According to ML-HSE06, Hg3BeTe4 (R3m) has a predicted electronic band gap of 0.6 eV.
At the ML-r2SCAN level, a HfTa/a-ZrO2 stack, with 4.5 interfacial O atoms per nm² (remark: a learned potential made the glass; this method failed a lab check) shows an eWF of 3.7 eV.
According to ML-HSE06, Ge2B2O7 (C2/m) has a predicted electronic band gap of 5.1 eV.
At the ML-HSE06 + spin-orbit coupling level, Si0.375Ge0.53125Sn0.09375/Si0.75Ge0.25 on Si0.3125Ge0.6875(001) (remark: this method failed a lab check) shows a valence-band edge of the first layer above that of the second layer of 0.4 eV.
According to ML-r2SCAN+rVV10, tetragonal Ta4N5(100) on top of cubic LuS(100) (remark: this method failed a lab check) has a W_sep of 2.0 J m-2.
According to ML-HSE06, Ce2SnO2 (I4/mmm) has a predicted electronic band gap of 0.0 eV.
At the ML-r2SCAN+rVV10 level, K(110)/LiYF4(112) (scheelite structure) (remark: this method failed a lab check) shows a W_sep of 0.3 J m-2.
According to ML-r2SCAN with HSE06 band edges, interstitial H in Ca3Al2N4 (C2/c) (in the growth that favours it most) (remark: further charges may be stable) has a formation energy with the Fermi level at midgap of 1.1 eV.
According to ML-r2SCAN, PdPt2Bi4 (C2/m) has an α_V/3 at 300 K of 13 ×10⁻⁶ K⁻¹.
According to ML-HSE06 + spin-orbit coupling, the interface of Al0.3125Ga0.6875As with CdSe, (001) orientation, at the in-plane lattice constant of InAs (remark: this method failed a lab check) has a conduction-band edge of the second layer above that of the first layer of -0.3 eV.
At the ML-r2SCAN+rVV10 with HSE06 band edges level, orthorhombic BaTiO3(100)/tetragonal BaTiO3(100) shows a valence-band edge of the film above that of the substrate of -0.1 eV.
According to ML-r2SCAN, a pair of Al_In and In_Al antisite defects in InAl3P4 (P-43m) (charge: 0) has an antisite pair formation energy (nearby sites) of -0.1 eV.